ML-r²SCAN+rVV10 with HSE06 band edges predicts that antisite Se on the As sublattice in CuGa₃As₂Se₂ (P4̄m2, no. 115) (in the growth that favours it most) (remark: further charges may be stable) has a defect formation energy E^f for a mid-gap Fermi level of 0.42 eV.